Estimates for ideal, clean interfaces

When a cubic ZnAl$_2$O$_4$(110)/cubic BaZrO$_3$(110) stack is calculated with ML-r2SCAN+rVV10, the work per unit area to separate the interface into two free surfaces is 2.87 J/m². We ran ML-r2SCAN+rVV10 on an orthorhombic Cu$_3$Al(021)/monoclinic Cu$_6$Sn$_5$(110) stack and found that its work per unit area to separate the interface into two free surfaces is 2.51 J/m².